Approximate values from a learned model for possibly hypothetical materials.

AgGe2Br5 in C2/m was studied in ML-r2SCAN+rVV10, where its electron effective mass m* equals 0.44 mₑ.